Estimated by a model fitted to DFT

ML-hybrid DFT (HSE06) predicts that Mg on Si's site next to interstitial Fe in 4H-SiC in P63mc has a binding energy (positive if they attract) (Mg_Si(-2) + Fe_i(+1) → Mg_Si–Fe_i(-1)) of 1.67 eV.
ML-predicted hybrid DFT (HSE06) gives calcium incorporated on the gallium sublattice paired with lanthanum incorporated on the gallium sublattice in gallium nitride a binding energy (positive if they attract) (between neutral defects) of 0.22 eV.
ML-estimated hybrid DFT (HSE06) predicts that Li on In's site next to N on O's site in bixbyite In2O3 in Ia-3 has a binding energy (positive if they attract) (Fermi level at mid-gap) of 4.05 eV.
ML-estimated hybrid DFT (HSE06) predicts that a substitutional nitrogen atom paired with a substitutional antimony atom in cubic diamond (carbon) has a binding energy (positive if they attract) (Fermi level at mid-gap) of 0.31 eV.